Task: estimate the ML-r²SCAN result for MoGeP2 (space group Pmn21).
Answer: magnetisation 0.012 T

Q: What does ML-r2SCAN+U give for Al4 Ge2 Mn13 O28 Sn2 (space group C2/m)?
A: The magnetisation is 0.045 T.

Q: What does ML-r²SCAN give for DyFe4B (space group P6/mmm) (remark: 4f moments left out)?
A: The magnetisation is 1.251 T.

Task: estimate the ML-HSE result for Co1 Mg2 N4 W1 (space group P63/mmc).
Answer: magnetisation 0.004 T

Task: estimate the ML-r²SCAN result for Fe2 Li2 O9 Tc2 (space group Pbcn).
Answer: magnetisation 0.002 T

Q: What does ML-r²SCAN give for C1 Mn2 Ti1 (space group P4/nmm)?
A: The magnetisation is 0.005 T.

Q: What does ML-r²SCAN give for Co1 Hg3 La4 (space group P4/mmm)?
A: The magnetisation is 0.057 T.

Q: What does ML-r²SCAN give for NiAlGe4O8 (space group Pmmm)?
A: The magnetisation is 0.006 T.